Within ML-r²SCAN+U, orthorhombic Mn2O(SO4)2 [Pnma, orthorhombic] is found to have an electron effective mass m* of 1.85 m_0.
tetragonal bismuth oxide iodide [P4/nmm, tetragonal] was studied in ML-r²SCAN+rVV10, where its electron effective mass m* equals 0.32 m_0.
Within ML-r2SCAN, LiH3As2O7 [P-1] is found to have an electron effective mass m* of 0.58 m_0.
orthorhombic BaGd2IrO6(O2) [Cmc21, orthorhombic] was studied in ML-r2SCAN, where its electron effective mass m* equals 3.8 m_0.
triclinic FrRbTc2H2Cl12 [P-1, triclinic] was studied in ML-r²SCAN+rVV10, where its electron effective mass m* equals 15.8 m_0.
orthorhombic Sr2CaSb2 [Cmc21, orthorhombic] was studied in ML-r²SCAN+rVV10, where its electron effective mass m* equals 0.45 m_0.
Ca2P3S3 [R-3] was studied in ML-r2SCAN, where its electron effective mass m* equals 1.83 m_0.
triclinic C30H30Dy2Ge2O16 [P-1, triclinic] was studied in ML-r²SCAN+rVV10, where its electron effective mass m* equals 6.4 m_0.
monoclinic Cs2RbKV2O7 [Cc, monoclinic] was studied in ML-r2SCAN, where its electron effective mass m* equals 8.2 m_0.
triclinic C10H12N4O2SZn [P-1, triclinic] was studied in ML-r²SCAN+rVV10, where its electron effective mass m* equals 6.3 m_0.
Within ML-r²SCAN+rVV10, triclinic C20H11N3 [P-1, triclinic] is found to have an electron effective mass m* of 4.3 m_0.
Within ML-r²SCAN+rVV10, Cs5K3H8 [R-3m] is found to have an electron effective mass m* of 0.52 m_0.
Within ML-r²SCAN+rVV10, monoclinic Cs5Na3AgBi3 [Pm, monoclinic] is found to have an electron effective mass m* of 0.196 m_0.
Within ML-r²SCAN+rVV10, orthorhombic SrAu2SnSe4 [I222, orthorhombic] is found to have an electron effective mass m* of 0.42 m_0.
zircon-type tantalum borate was studied in ML-r2SCAN, where its electron effective mass m* equals 3.3 m_0.
monoclinic Cd2Pd3O8 [C2/m, monoclinic] was studied in ML-r²SCAN+U, where its electron effective mass m* equals 1.39 m_0.